Surrogate-model predictions for known or invented materials

ML-HSE06 run on Rb2AcSmMo4O16 (space group P2, No. 3) (remark: 4f levels left out) finished: estimated Eg = 4.9 eV